Output of a DFT surrogate (not first-principles results).

crystal	functional	remark	work of interfacial separation [J/m²]
cubic BaO (100)/cubic InP (110)	ML-r²SCAN+rVV10	this method failed a lab check	0.60
cubic Na$_{2}$Se (110)/cubic SiGe (110)	ML-r²SCAN+rVV10	this method failed a lab check	0.89
tetragonal Mo$_{5}$Si$_{3}$ (100)/α-MoB (001), coincidence cell 2	ML-r²SCAN+rVV10	this method failed a lab check	4.15
tetragonal CuGaS$_{2}$ (110)/tetragonal Hf$_{3}$Si$_{2}$ (100), coincidence cell 2	ML-r²SCAN+rVV10	this method failed a lab check	2.53
rock-salt LiF (100)/cubic FeCo (110)	ML-r²SCAN+rVV10	this method failed a lab check	0.61
orthorhombic SnS (100)/cubic ZnSe (110)	ML-r²SCAN+rVV10	this method failed a lab check	0.29
orthorhombic Si$_{2}$CN$_{4}$ (100)/tetragonal NiSi$_{3}$P$_{4}$ (102)	ML-r²SCAN+rVV10	this method failed a lab check	1.20
monoclinic Y$_{2}$Si$_{2}$O$_{7}$ (110)/rhombohedral SbI$_{3}$ (01-12)	ML-r²SCAN+rVV10	this method failed a lab check	0.43
P42/n Hf3Ge(100) on Pca21 ZrO2(100), fit 3	ML-r²SCAN+rVV10	this method failed a lab check	2.72
cubic GaP (110)/cubic TiN (100), coincidence cell 2	ML-r²SCAN+rVV10	this method failed a lab check	0.80
cubic CdF$_{2}$ (111)/fluorite-type PrH$_{2}$ (111)	ML-r²SCAN+rVV10	this method failed a lab check	1.89
Im-3m Mo(110) on I4/mcm Cr5B3(101)	ML-r²SCAN+rVV10	this method failed a lab check	5.81
P-3m1 ThCu2P2(0001) on P63mc GaN(11-20)	ML-r²SCAN+rVV10	this method failed a lab check	1.27
monoclinic Nb$_{2}$Se$_{3}$ (10-1)/tetragonal LuPO$_{4}$ (100)	ML-r²SCAN+rVV10	this method failed a lab check	0.44
P-4m2 InGaAs2(100) [zincblende (110)] on P4/mmm BaNb7O9(001)	ML-r²SCAN+rVV10	this method failed a lab check	0.80
rhombohedral LaAlO$_{3}$ (11-20)/hexagonal Ru (0001)	ML-r²SCAN+rVV10	this method failed a lab check	1.83
P21/m PbTi3O7(100) on I4/mmm Ca4Sb2O(001)	ML-r²SCAN+rVV10	this method failed a lab check	0.90
rhombohedral Al$_{4}$C$_{3}$ (0001)/cubic Ge (100)	ML-r²SCAN+rVV10	this method failed a lab check	0.86
cubic KMgF$_{3}$ (110)/cubic BAs (100), coincidence cell 2	ML-r²SCAN+rVV10	this method failed a lab check	0.53
rock-salt MgO (100)/tetragonal MnAl (001)	ML-r²SCAN+rVV10	this method failed a lab check	1.05
orthorhombic PtO$_{2}$ (110)/cubic CeO$_{2}$ (111)	ML-r²SCAN+rVV10	this method failed a lab check	1.69
cubic LaMg$_{2}$ (111)/orthorhombic SrZrO$_{3}$ (010), coincidence cell 2	ML-r²SCAN+rVV10	this method failed a lab check	1.55
cubic ZnS (110)/SiSe$_{3}$ (001) (P2$_{1}$/m)	ML-r²SCAN+rVV10	this method failed a lab check	0.24
orthorhombic In$_{4}$Se$_{3}$ (010)/tetragonal Ga$_{2}$AsP (100) [zincblende (110)]	ML-r²SCAN+rVV10	this method failed a lab check	0.48
hexagonal La (0001)/fluorite CaF$_{2}$ (110)	ML-r²SCAN+rVV10	this method failed a lab check	0.74
monoclinic V$_{2}$O$_{5}$ (001)/CsCl-type NdHg (111)	ML-r²SCAN+rVV10	this method failed a lab check	3.88
I4/mmm In(001) on Pm-3n V3Ge(100), fit 3	ML-r²SCAN+rVV10	this method failed a lab check	2.38
monoclinic CuAl (001)/ferroelectric orthorhombic ZrO$_{2}$ (110)	ML-r²SCAN+rVV10	this method failed a lab check	1.80
rock-salt InTe (110)/cubic CrN (100)	ML-r²SCAN+rVV10	this method failed a lab check	0.81
orthorhombic AlGaN$_{2}$ (100) [wurtzite (11-20)]/rhombohedral Al$_{2}$O$_{3}$ (01-12)	ML-r²SCAN+rVV10	this method failed a lab check	3.33
orthorhombic Y$_{3}$TaO$_{7}$ (100)/cubic TiCoSb (110)	ML-r²SCAN+rVV10	this method failed a lab check	1.44
orthorhombic PdGe (011)/cubic CaS (100)	ML-r²SCAN+rVV10	this method failed a lab check	0.65